| Compound | Space group | Method | Result |
|---|---|---|---|
| PrOCl | P4/nmm, No. 129 | ML-r²SCAN, quasi-harmonic to first order | mean linear thermal expansion coefficient at 300 K from r2SCAN 14.8 10⁻⁶/K |
| Mn₂SbTe | P6̄m2, No. 187 | ML-r²SCAN, quasi-harmonic to first order | mean linear thermal expansion coefficient at 300 K from r2SCAN 16.9 10⁻⁶/K |
| Rb₂ZnTe₂ | P4₂/mcm, No. 132 | ML-r²SCAN+rVV10, quasi-harmonic to first order | mean linear thermal expansion coefficient at 300 K from r2SCAN 24.5 10⁻⁶/K |
| LiAlN2S6 | P-31c | ML-r²SCAN+rVV10, quasi-harmonic to first order | mean linear thermal expansion coefficient at 300 K from r2SCAN 22.1 10⁻⁶/K |
| Ca₂Ga₂O₅ | C222₁, No. 20 | ML-r2SCAN meta-GGA | orientation-averaged linear expansion coefficient α(300 K) 9.1 10⁻⁶/K |
| La₂Ir₃Al | R3̄m, No. 166 | ML-r²SCAN, quasi-harmonic to first order | mean linear thermal expansion coefficient at 300 K from r2SCAN 9.9 10⁻⁶/K |
| AgNb₃S₆ | P6₃/mcm, No. 193 | ML-r²SCAN, quasi-harmonic to first order | mean linear thermal expansion coefficient at 300 K from r2SCAN 14.3 10⁻⁶/K |
| V₃Cr₃GeSn | Ia3̄, No. 206 | ML-r²SCAN, quasi-harmonic to first order | mean linear thermal expansion coefficient at 300 K from r2SCAN 12.5 10⁻⁶/K |
| Ba₂FeGa | Fm3̄m, No. 225 | ML-r2SCAN meta-GGA | orientation-averaged linear expansion coefficient α(300 K) 20.6 10⁻⁶/K |
| CaNi₂P₄ | Fddd, No. 70 | ML-r²SCAN, quasi-harmonic to first order | mean linear thermal expansion coefficient at 300 K from r2SCAN 11.0 10⁻⁶/K |
| NiRhPtSn | F-43m | ML-r²SCAN, quasi-harmonic to first order | mean linear thermal expansion coefficient at 300 K from r2SCAN 12.4 10⁻⁶/K |
| InAl₃P₄ | P4̄3m, No. 215 | ML-r2SCAN meta-GGA | orientation-averaged linear expansion coefficient α(300 K) 3.9 10⁻⁶/K |
| Mg₃Zn₁₂SnS₁₆ | I4̄3m, No. 217 | ML-r²SCAN+rVV10 | orientation-averaged linear expansion coefficient α(300 K) 6.5 10⁻⁶/K |
| MnSe | Fm-3m | ML-r²SCAN, quasi-harmonic to first order | mean linear thermal expansion coefficient at 300 K from r2SCAN 16.3 10⁻⁶/K |
| Gd₂Po₄O₁₁ | C2/c, No. 15 | ML-r2SCAN meta-GGA | orientation-averaged linear expansion coefficient α(300 K) 9.6 10⁻⁶/K |
| La₄Ir₆O₁₉ | I23, No. 197 | ML-r²SCAN, quasi-harmonic to first order | mean linear thermal expansion coefficient at 300 K from r2SCAN 7.5 10⁻⁶/K |
| FeHgPdPt | F222, No. 22 | ML-r²SCAN, quasi-harmonic to first order | mean linear thermal expansion coefficient at 300 K from r2SCAN 14.5 10⁻⁶/K |
| PtGaTaO6 | P42nm | ML-r2SCAN meta-GGA | orientation-averaged linear expansion coefficient α(300 K) 3.8 10⁻⁶/K |
| Zn3CdSn2Hg2Se8 | I-42m | ML-r2SCAN meta-GGA | orientation-averaged linear expansion coefficient α(300 K) 6.9 10⁻⁶/K |
| Zr2Cu | I4/mmm | ML-r2SCAN meta-GGA | orientation-averaged linear expansion coefficient α(300 K) 8.8 10⁻⁶/K |
| Cs3GaSe3 | C2/m | ML-r²SCAN+rVV10 | orientation-averaged linear expansion coefficient α(300 K) 26.4 10⁻⁶/K |
| Li4PaNb3O12 | P1 | ML-r2SCAN meta-GGA | orientation-averaged linear expansion coefficient α(300 K) 12.9 10⁻⁶/K |
| Mg2CdTe3 | P-1 | ML-r²SCAN, quasi-harmonic to first order | mean linear thermal expansion coefficient at 300 K from r2SCAN 6.2 10⁻⁶/K |
| LaZrScFe | P6̄, No. 174 | ML-r²SCAN, quasi-harmonic to first order | mean linear thermal expansion coefficient at 300 K from r2SCAN 9.8 10⁻⁶/K |